| Formula | Space group | System | Functional | Remark | Result |
|---|---|---|---|---|---|
| Al2LuO12V3 | #5 | - | ML-HSE06 hybrid DFT | - | shear modulus G 34.4 GPa |
| Al7Cu2Zr3 | #166 | - | ML-r2SCAN meta-GGA | - | ħω_p 2.93 eV |
| Ca2In8Zn | #12 | - | ML-r2SCAN meta-GGA | - | enthalpy of formation -0.26 eV per atom |
| Mg3O5Zn2 | #63 | (010) surface, from the bulk band edges | ML-r2SCAN meta-GGA | - | ionisation energy 5.23 eV |
| Ni2P2Zn | #139 | Zn diffusing interstitially, path: the easiest | ML-r²SCAN on a learned potential's paths | - | migration energy barrier 0.26 eV |
| AlC3W4 | #194 | (11-24) surface | ML-r2SCAN meta-GGA | - | work function Φ 4.37 eV |
| amorphous Si20Ta11.8Al3.9O41.8N22.5 | - | - | ML-r2SCAN meta-GGA | a learned potential made the glass | estimated band gap including tail states 2.49 eV |
| CaCl5CsHg | #15 | (111) surface | ML-r²SCAN+rVV10 | - | γ_surf 0.25 J/m2 |